Rough figures, taken from calculations and perturbed at random.

The short answer is that the approximate DFT-r2SCAN upper bound to the energy barrier for migration in three dimensions for Pt migration by the vacancy mechanism in NiSi (Pnma, orthorhombic, on Ni's site, paired with a vacancy of Ni) is 2.54 eV.
We report the approximate DFT-r2SCAN upper bound to the energy barrier for migration in three dimensions for N migration by the interstitial mechanism in WSe2 (P63/mmc, bulk 2H, charge -1) as about 3.72 eV.
If approximate DFT-r2SCAN is used for $\mathrm{V_{Ta}}$-mediated $\mathrm{Ni_{Ta}}$ diffusion in TaN (P$\bar{6}$m2, WC-type), the resulting upper bound to the energy barrier for migration in three dimensions is 3.78 eV.
With the approximate DFT-r2SCAN functional, the upper bound to the energy barrier for migration in three dimensions for migration of the lanthanum interstitial in HfO$_{2}$ (Pca2$_{1}$, polar orthorhombic, q=+3) (remark: In r2SCAN a form with the displaced host atom further from the guest, or the host further rearranged, lies up to 0.3 eV below the lowest compact form; The r2SCAN search in 96 sites also met a path whose top is at only about 2.9 eV) works out to about 4.08 eV.
The short answer is that the approximate DFT-r2SCAN upper bound to the energy barrier for migration in three dimensions for W migration by the vacancy mechanism in TaN (P-6m2, WC-type, on Ta's site, paired with a vacancy of Ta) is about 4.11 eV.
